According to ML-r2SCAN+rVV10, intermetallic V$_{2}$Pd$_{5}$Pt$_{5}$ (C2/m) has a K$_{0}$ of 233 GPa.
According to ML-r2SCAN+rVV10, Rb3 Se1 Te1 (P-6) has a K$_{0}$ of 15.3 GPa.
At the ML-r2SCAN+rVV10 level, Pd2 Pt3 Rh5 Te24 (Pmma) shows a K$_{0}$ of 67 GPa.
According to ML-r2SCAN meta-GGA, Fe5 Mn2 Ni5 Rh5 Zr3 (R-3m) has a K$_{0}$ of 179 GPa.
At the ML-r2SCAN meta-GGA level, Gd$_{2}$MoO$_{6}$ (gadolinium molybdenum oxide) (I4$_{1}$/acd) shows a K$_{0}$ of 117 GPa.
At the ML-r2SCAN meta-GGA level, Bi$_{2}$Y$_{4}$O$_{9}$ (bismuth yttrium oxide) (Cm) shows a K$_{0}$ of 84 GPa.
According to ML-r2SCAN meta-GGA, La2MgCu3 (P-3m1) has a K$_{0}$ of 55 GPa.
At the ML-r2SCAN+rVV10 level, Ba2 O1 Se1 (P6$_{3}$/mmc) shows a K$_{0}$ of 50.0 GPa.
At the ML-r2SCAN+rVV10 level, Ba10 Br3 Cl2 Lu5 O15 (P4/nmm) shows a K$_{0}$ of 61 GPa.
According to ML-r2SCAN+rVV10, As9 Co10 Pd5 (Cmc2$_{1}$) has a K$_{0}$ of 163 GPa.
At the ML-r2SCAN meta-GGA level, Li2NbN2 (P-3m1) shows a K$_{0}$ of 154 GPa.
According to ML-r2SCAN meta-GGA, LaHfP2 (R-3m) has a K$_{0}$ of 109 GPa.
At the ML-r2SCAN meta-GGA level, Ga1 Hf4 N2 Na1 Pb2 (P6/mmm) shows a K$_{0}$ of 82 GPa.
According to ML-r2SCAN meta-GGA, Zr$_{4}$AlSi$_{7}$ (zirconium aluminum silicide) (Pmm2) has a K$_{0}$ of 130 GPa.
At the ML-r2SCAN+rVV10 level, Br1 P5 Sr8 (Pm) shows a K$_{0}$ of 39.9 GPa.
At the ML-r2SCAN+U level, LiAlMo$_{4}$O$_{8}$ (lithium aluminum molybdenum oxide) (F-43m) shows a K$_{0}$ of 156 GPa.
According to ML-r2SCAN+rVV10, Au1 Bi1 S2 Sb1 Th2 (P4mm) has a K$_{0}$ of 92 GPa.
At the ML-r2SCAN meta-GGA level, Ca3 Ge1 Zn1 (Pmmn) shows a K$_{0}$ of 35.5 GPa.
At the ML-r2SCAN meta-GGA level, intermetallic VNb$_{2}$Mn$_{3}$ (P4/mmm) shows a K$_{0}$ of 168 GPa.
According to ML-r2SCAN meta-GGA, Ag2 Co2 Cr1 N1 Ti3 (Cm) has a K$_{0}$ of 147 GPa.
According to ML-r2SCAN+rVV10, TiNb$_{4}$Se$_{8}$ (titanium niobium selenide) (P6$_{3}$/mmc) has a K$_{0}$ of 78 GPa.
According to ML-r2SCAN+U+rVV10, Au3Cr7O12 (P63/mcm) has a K$_{0}$ of 186 GPa.
At the ML-r2SCAN meta-GGA level, HfMn2Zn (Fm-3m) shows a K$_{0}$ of 93 GPa.
According to ML-r2SCAN meta-GGA, Er3Cu5NiGe5 (P-3m1) has a K$_{0}$ of 113 GPa.